1. tetragonal Zn₃P₂(100)/rhombohedral Sb₂Te₂Se(0001) stack: ML-r²SCAN+rVV10 with HSE06 band edges band offset VBM(Zn₃P₂) − VBM(Sb₂Te₂Se) 0.20 eV